ML estimates (not first-principles results).

Task: estimate the ML-r2SCAN+U result for SrAl4O7 (space group Pnma).
Answer: bulk modulus B0 63 GPa

Task: estimate the ML-r2SCAN result for the (1-10) NbTiSe5 surface (space group No. 2).
Answer: work function φ 5.11 eV

Task: estimate the ML model of a dielectric-dependent hybrid+SOC result for β-Al1.5In0.5O3/β-In0.25Ga1.75O3 on β-Al0.75Ga1.25O3(001) (remark: this method failed a lab check).
Answer: valence band discontinuity ΔEv (positive if higher in β-Al1.5In0.5O3) -0.25 eV

Q: What does ML-r2SCAN give for Sr4OF6 (space group No. 137)?
A: The optical dielectric constant calculated with r2SCAN is 2.28.

Q: What does ML-r2SCAN give for glassy Ti/Y-doped SiO2 (13 cation % Ti and 10 cation % Y) (remark: a learned potential made the glass)?
A: The formation energy E_f is -3.03 eV/atom.

Task: estimate the ML-r2SCAN result for the (100) GaIr2LaSi surface (space group No. 107).
Answer: surface energy 1.70 J/m^2

Q: What does ML-r2SCAN give for a dilute Mo dopant in hafnium (space group No. 213)?
A: The solution enthalpy referenced to the pure solute element is 0.86 eV.

Task: estimate the ML-r2SCAN result for MnSi3 (space group Pm-3m).
Answer: average linear thermal expansivity at room temperature 10.5 10⁻⁶/K